ML-r2SCAN on a learned potential's paths predicts that Zn diffusing interstitially in monoclinic Ba2Zn(BO3)2 [C2/m, monoclinic] (ion charge: 2, path: the easiest) has an E_m of 0.39 eV. ML-r2SCAN+rVV10 with HSE06 band edges gives NiB(010) on a WSe2(0001) substrate (remark: this method failed a lab check) an n-SBH of 0.71 eV. ML-r2SCAN+rVV10 predicts that the Ti(0001)/W2C(111) interface (remark: this method failed a lab check) has a W_sep of 4.93 J m-2. ML-r2SCAN with HSE06 band edges gives ReB2 on top of GaN(000-1) (remark: this method failed a lab check) an n-SBH of 0.82 eV. ML-hybrid DFT (HSE06) predicts that tetragonal Cu32Hg15SnO64 [I-4, tetragonal] has a predicted electronic band gap of 0.97 eV. ML-r2SCAN+rVV10 with HSE06 band edges predicts that LaSn3(100) on a KNO3(11-20) substrate (remark: this method failed a lab check) has an n-SBH of 0.49 eV. ML-r2SCAN+rVV10 with HSE06 band edges predicts that Pa-3 CuS2(100) on R-3 Ba2BiSbO6(11-20) (remark: this method failed a lab check) has an n-SBH of 1.44 eV. ML-G0W0 with spin-orbit coupling gives orthorhombic BaAu2SnS4 [C222_1, orthorhombic] a predicted electronic band gap of 1.79 eV. ML-r2SCAN+rVV10 with HSE06 band edges predicts that a cubic C(111)/cubic GeTe(110) junction, lattice match 2 has a valence band lineup (film measured from the substrate) of -1.41 eV. ML-r2SCAN+rVV10 gives triclinic Li2ZnSnBr6 [P1, triclinic] an electron effective mass of 1.07 m_e. ML-hybrid DFT (HSE06) gives the (100) surface of CoPdP2O7 [C2] (from the bulk band edges) an ionisation energy of 7.87 eV. ML-DFT (r2SCAN) gives PdH on top of InAlAs2(001) an interfacial energy γ of -0.06 J m-2. ML-HSE06 + SOC predicts that the junction between Zn0.5Cd0.5S and Si0.5Ge0.5 on Si(001) (remark: this method failed a lab check) has a valence band lineup (first layer measured from the second layer) of -1.62 eV. ML-r2SCAN with HSE06's shift gives amorphous Ge0.22Si0.13S0.65 (remark: a learned potential made the glass; this method failed a lab check) a predicted E_g (Tauc) of 2.41 eV. ML-hybrid DFT (HSE06) predicts that monoclinic Ca6H4I8O3 [C2/c, monoclinic] has a predicted electronic band gap of 4.65 eV. ML-r2SCAN+rVV10 gives Sn(HF2)F3 [C2/c] an electron effective mass of 0.72 m_e. ML-r2SCAN+rVV10 predicts that Zn2AgAlTe4 [I-4] has a G-modulus of 20.8 GPa. ML-DFT (r2SCAN) predicts that the (001) surface of TiCrAs2 [P21/m] has a surface energy per unit area of 1.31 J m-2. ML-DD-RSH-CAM gives a Sc dopant on a Hg site in tetragonal ordered Mg0.25Hg0.25Cd0.5Se [I-42m, tetragonal] (remark: further charges may be stable) a (+/0) charge transition level above the VBM of 2.14 eV. ML-r2SCAN+rVV10 gives amorphous Ta40Co27Ti18Ge15 oxide (remark: a learned potential made the glass) a formation energy relative to the pure elements of -2.65 eV atom⁻¹. ML-DFT (r2SCAN) predicts that orthorhombic CsTlO2 [Cmcm, orthorhombic] has a m_h* of 2.77 m_e. ML-DFT (r2SCAN) gives amorphous Ta0.49Co0.28B0.23 (remark: a learned potential made the glass) a formation energy relative to the pure elements of -0.15 eV atom⁻¹. ML-r2SCAN with HSE06's shift predicts that amorphous Ge0.63Sb0.37 (remark: a learned potential made the glass; this method failed a lab check) has a predicted E_g (Tauc) of 0.27 eV. ML-DFT (r2SCAN) gives monoclinic SnSi23Se48 [C2, monoclinic] an electron effective mass of 1.14 m_e.